formula, space group, functional, result
Y₃VO₅(OH)₃, P2₁/m, ML-HSE06, electronic permittivity 3.5
Cu₃Al₇O₁₂, P-31m, ML-HSE06, electronic permittivity 3.7
Na₂CN₂, C2/m, ML-HSE06, electronic permittivity 2.6
DyAgZnAs₂, P3m1, ML-r2SCAN, electronic permittivity by r2SCAN 16